Estimates, from a fitted model

Columns: ML-estimated band-gap energy [eV]; ML-estimated room-temperature thermal conductivity [W/(m K)]; ML-estimated melting point [K]; ML-estimated average atomic volume [Å³/atom]; ML-estimated optical dielectric constant
Sb2HgS4 is 1.73 0.84 758 25 9
Eu2CaGe2S6O is 2.27 1.21 1352 23 4.8
Sr2Si5As8 is 1.22 2.79 1283 24 10
LuSe4ISb2 is 1.15 0.65 1097 28 11
Lu0.28Tb0.72VO4 is 3.55 6.6 2007 13.4 4.0
LiTeCu is 1.85 2.01 1116 19.7 8
Hg2S4Sn is 1.91 0.77 939 24 7.2
Tl0.81In0.8Sn0.19Se2 is 1.74 0.419 906 29 7.6
Sr0.95Eu0.05Cl2 is 6.14 1.73 1155 28 2.7
Cd0.98Mn0.02Cl2 is 5.73 1.79 866 25 3.3
KAg2Sb3H2S10 is 2.00 0.59 670 23 6.4
SrSb2F12 is 6.73 1.35 648 14.7 2.0
Zr0.85Sn0.15SiO4 is 6.22 6.4 2016 11.4 3.6
Li2TlTaS4 is 2.53 1.07 1036 23 5.3
TbFe0.96Sc0.04O3 is 2.06 4.43 2013 11.4 5.3
KV2Br3O13 is 2.40 1.27 595 15.3 3.9